Surrogate-model predictions

Crystal, Space group, System, Theory, Result
4H-SiC, -, complex of an oxygen-on-carbon substitution and a copper interstitial defect (O_C–Cu_i), ML-predicted HSE06 hybrid DFT, "binding energy of the complex for p-type limit, EF = Ev (isolated defects minus complex) -0.93 eV"
monoclinic HfO2, P21/c, Mo on Hf's site next to Sr on Hf's site, ML-estimated HSE06 hybrid DFT, binding energy of the complex for Mo_Hf•• + Sr_Hf× ⇌ (Mo_Hf-Sr_Hf)•• (isolated defects minus complex) 0.23 eV
sapphire (Al2O3), -, complex of a chlorine-on-oxygen substitution and a copper interstitial defect (Cl_O–Cu_i), ML-HSE06 hybrid DFT, binding energy of the complex for Cl_O• + Cu_i•• ⇌ (Cl_O-Cu_i)••• (isolated defects minus complex) -0.49 eV